Predictions of a model fitted to DFT for possibly hypothetical materials (not simulated directly):

- Li7Mn21FeSb15 in R-3m: ML-r²SCAN estimated band gap 0.00 eV
- Au4Pd7Y in P-1: ML-r²SCAN estimated band gap 0.00 eV
- As4Pt5 in R3: ML-GGA-PBEsol estimated band gap 0.00 eV
- Mn3Rh4Zr in Im-3m: ML-r²SCAN estimated band gap 0.00 eV